Estimated by a model fitted to DFT

[ML-r2SCAN+rVV10] I-42m Cu2HgGeS4(001) on I4/mcm KN3(112): work of separation W_sep = 0.47 J/m2
[ML-r2SCAN+rVV10] cubic PrCd (110) grown on orthorhombic Na2PtO2 (011) (remark: this method failed a lab check: work of separation): work of separation W_sep = 1.2 J/m2
[ML-r2SCAN+rVV10] hexagonal Sc5Ge3 (10-10) grown on hexagonal Zr5Al3C (10-11): work of separation W_sep = 2.93 J/m2
[ML-r2SCAN+rVV10] cubic Ta (110) grown on rhombohedral CaSnF6 (01-12) (remark: this method failed a lab check: work of separation): work of separation W_sep = 1.59 J/m2
[ML-r2SCAN+rVV10] Im-3m W(110) on P21/m Y2S3(10-1) (remark: this method failed a lab check: work of separation): work of separation W_sep = 1.51 J/m2
[ML-r2SCAN+rVV10] tetragonal SrGa4 (101) grown on cubic RuAl (110): work of separation W_sep = 3.18 J/m2
[ML-r2SCAN+rVV10] tetragonal HfO2 (001) grown on cubic Li3Sb (110): work of separation W_sep = 0.86 J/m2
[ML-r2SCAN+rVV10] hexagonal Co (0001) grown on rhombohedral KLaTe2 (0001) (remark: this method failed a lab check: work of separation): work of separation W_sep = 0.36 J/m2